HfCaN₂ (space group No. 166); ML-r2SCAN; estimated least direct gap slope with log volume 1.54 eV
WRu2N (space group P-3m1); ML-r2SCAN; density 13.9 g/cm³